Approximate values from a learned model for real and hypothetical materials (not calculations).

Crystal & Method & Remark & Electron Schottky barrier [eV] \\
\hline
rock-salt niobium nitride (100)/silica(110) (I$\bar{4}$2d) & ML-r2SCAN+rVV10 with HSE06 band edges & this method failed a lab check & 3.0 \\